According to ML-r2SCAN on a learned potential's paths, P vacancy hopping in CrNaP₂O₇ (P2₁/c) (ion charge: 2, path: the easiest) has a diffusion barrier of 2.38 eV.
At the ML-DFT-HSE06 level, the (21-34) surface of Lu3AlO6 (R-3) (from the bulk band edges) shows an E_vac − E_VBM of 6.28 eV.
At the ML-r2SCAN+rVV10 level, C9H6INO (P21/c) shows an estimated E_gap of 2.60 eV.
According to ML-DFT-r2SCAN, a-SiO₂/(Ho,Gd)O_x/a-HfO₂ (Ho:Gd = 75:25 in the interlayer) (remark: a learned potential made the glass; this method failed a lab check; the HfO2 is largely crystalline) has a threshold voltage shift ΔV_th of -0.367 V.
At the ML-DFT-r2SCAN level, BaRu on amorphous Al2O3 (remark: a learned potential made the glass; this method failed a lab check) shows a WF_eff of 3.27 eV.
According to an ML model of the study of a defect (r2SCAN+rVV10, against HSE06's band edges, with one trapped carrier's self-interaction removed), Li on Be's site in MgBeCd6S8 (Pbcm) (remark: further charges may be stable) has a defect formation energy E_f (E_F at midgap, most favorable chemical potentials) of 0.26 eV.
According to ML-DFT-r2SCAN, a (0001)-oriented surface of sodium cerium titanium nitride NaCeTiN₃ (P-3m1) has an E_vac − E_VBM of 1.78 eV.
At the ML-r2SCAN+rVV10 level, the strontium gold tin arsenide Sr₂Au₄Sn₃As (P-4m2) shows an unscreened plasma frequency of 4.35 eV.
According to ML-DFT-r2SCAN, Au₆O₁₂S (F-43m) has a ΔE_f of -0.24 eV/atom.
According to ML-r2SCAN+rVV10, Pnma NdScO₃(001)/R-3m RbYS₂(0001) (remark: this method failed a lab check) has a work of separation W_sep of 0.22 J m-2.
According to ML-DFT-r2SCAN, the rubidium aluminum cadmium antimonide Rb₂Al₃CdSb₈ (I4₁/a) has an isotopically pure average lattice thermal conductivity at room temperature (r2SCAN, BTE) of 0.61 W/m-K.
At the ML-r2SCAN+rVV10 on a learned potential's paths level, B migration by the interstitial mechanism in Cr5B2P (I4/mcm) (path: the easiest) shows a diffusion barrier of 1.33 eV.